Crystal	Method	Remark	Schottky barrier Φn [eV]
Ni2Si on ZnO(10-10)	ML-r2SCAN with HSE06 band edges	this method failed a lab check	-0.1
LaPt5 on AlGaSb2(001)	ML-r2SCAN with HSE06 band edges	this method failed a lab check	0.5
Lu5Si3 on H-terminated diamond(111)	ML-r2SCAN with HSE06 band edges	this method failed a lab check	4.3
C49-TiSi2 on InAlP2(001)	ML-r2SCAN with HSE06 band edges	this method failed a lab check	1.1
NbPt2 on AlSb(001)	ML-r2SCAN with HSE06 band edges	this method failed a lab check	1.0
VPd2 on 6H-SiC(0001)	ML-r2SCAN with HSE06 band edges	this method failed a lab check	1.3
VPt2 on 4H-SiC(000-1)	ML-r2SCAN with HSE06 band edges	this method failed a lab check	1.1
Ti3Ga on Ga2AsP(001)	ML-r2SCAN with HSE06 band edges	this method failed a lab check	0.9
ErH2 on Ga2AsP(001)	ML-r2SCAN with HSE06 band edges	this method failed a lab check; 4f levels left out	0.7
Nb3Pt on AlGaN2(0001)	ML-r2SCAN with HSE06 band edges	this method failed a lab check	1.1
MgPd on InGaP2(001)	ML-r2SCAN with HSE06 band edges	this method failed a lab check	0.8
ScAs on Cd2SeTe(001)	ML-r2SCAN with HSE06 band edges	this method failed a lab check	0.1
AuSn on AlGaN2(000-1)	ML-r2SCAN with HSE06 band edges	this method failed a lab check	2.3
Ca2In on ZnO(0001)	ML-r2SCAN with HSE06 band edges	this method failed a lab check	-0.2
CaGe2 on AlGaN2(000-1)	ML-r2SCAN with HSE06 band edges	this method failed a lab check	2.5
TiGa3 on c-BN(110)	ML-r2SCAN with HSE06 band edges	this method failed a lab check	2.9